# Machine-learning estimates for known or invented materials

Formula & Space group & Theory & Predicted energy band gap [eV] \\
\hline
InCl3 & Pnnm & ML-DD-r²SCANH with spin-orbit coupling & 5.99 \\